strontium hafnium scandium oxide glass (Sr₀.₅₄Hf₀.₃₈Sc₀.₀₈O₁.₄₂) was studied in ML-DFT-r2SCAN (remark: a learned potential made the glass), where its static dielectric constant equals 15.